Cu4Hf3O8 [R-3m] by ML-hybrid DFT (HSE06) -> estimated band gap Eg 3.45 eV
ordered Cd0.2Zn0.8Te [P3m1], Li replacing Zn by an ML model of the study of a defect (r2SCAN+rVV10, against HSE06's band edges, with one trapped carrier's self-interaction removed) (remark: further charges may be stable) -> defect formation enthalpy at mid-gap EF under the growth conditions most favourable to the defect -0.30 eV
SrCu3Ga2 [Cmcm], (023) facet by an ML model of the study of adsorption in HSE06 (starting from r2SCAN's structures) -> HSE06 adsorption energy of CO -1.02 eV
Sc2TiHg [F-43m] by ML-DFT (r2SCAN) -> formation energy per atom -0.16 eV/atom
Be2SrSn2O7 [I4/mmm] by ML-DFT (r2SCAN) -> electron effective mass m* 0.37 mₑ
a-Al0.39Ti0.3Nb0.25Hf0.06O1.93 by ML-r2SCAN+rVV10 (remark: a learned potential made the glass) -> elastic modulus 122 GPa
IrGaCu [C2] by ML-DFT (r2SCAN) -> shear modulus 68 GPa
Be-doped Ti at 650 K by ML-DFT (r2SCAN) -> grain boundary segregation free energy -0.38 eV
CaMg2Cu2 [P-62m] by ML-DFT (r2SCAN) -> bulk modulus B 50.1 GPa
Cs2K2HgSb2 [R-3m] by ML-HSE06+D3 -> formation energy per atom -0.51 eV/atom
K2NaMoF6 [Fm-3m] by ML-r2SCAN+U -> hole effective mass 9.6 mₑ
orthorhombic MgTe2O5(001) deposited on tetragonal SrCu2O2(100) by ML-r2SCAN+rVV10 with HSE06 band edges -> valence band lineup (MgTe2O5 measured from SrCu2O2) -0.47 eV